Rough figures, taken from calculations and perturbed at random.

Result for a γ-Ca2GeO4(100)/o-Zr3N4(100) heterostructure, approximate r2SCAN+rVV10 with HSE06 band edges level, valence-band offset (film minus the substrate): -1.94 eV.
In this work, the valence-band offset (film minus the substrate) for a t-HfO2(101)/monoclinic HgCdO2(100) heterostructure at the approximate r2SCAN+rVV10 with HSE06 band edges level is about -1.60 eV.
The approximate HSE06 + SOC value of the Φ_Bn shift for the indium impurity in a cavity of the amorphous Ti0.50(Si,Ge)0.50 overlayer at its contact with the Si0.5Ge0.5 substrate (site 3, neighbouring 4 Ti, 3 Ge and 3 Si, sample 17) is -0.04 eV.
For the trap depth E_c − E_t (1+/1-) of a vacancy of O next to interstitial H in HfO2 (Pca21) (remark: the atom fills the vacancy), approximate HSE yields 1.1 eV.
We consider zinc substituted for gallium or indium at the interface between In0.5Ga0.5As and the InP(001) substrate (at a coverage of 1.43 × 10¹⁴ atoms cm⁻²), for which the approximate r²SCAN dopant energy at the interface relative to that in bulk InP is -0.21 eV.
For In0.3125Al0.375Ga0.3125Sb/In0.875Ga0.125As (substrate: GaSb(110)), approximate HSE06 + SOC gives the conduction-band offset (second layer minus the first layer) as about -1.36 eV.
Next is Si0.5Ge0.5 on Ge(001) with a substitutional B impurity (Ge or Si site) at the interface (at a coverage of 1.55 × 10¹⁴ atoms cm⁻²) (remark: the alloy is an ordered stand-in), where approximate r²SCAN puts the dopant energy at the interface relative to that in bulk Si0.5Ge0.5 at about -0.11 eV.
Turning to a solid solution of phosphorus in palladium at a temperature of 400 K, the approximate r²SCAN grain-boundary segregation free energy ΔG_seg amounts to about -1.7 eV.
